formula, space group, theory, result
monoclinic Ca₂NiPdO₆, "C2/m, monoclinic", ML-DFT (r2SCAN), electronic dielectric permittivity εel (r2SCAN meta-GGA) 10.7
tetragonal In₂Ga₄Os₄Se₇S₉, "P4mm, tetragonal", ML-r2SCAN+D4, bulk modulus 64 GPa
tetragonal HgZnS₂, "I-42d, tetragonal", ML-HSEsol, high-frequency dielectric constant 6.32
hexagonal VCrAlC, "P6₃mc, hexagonal", ML-DFT (r2SCAN), ħω_p 2.24 eV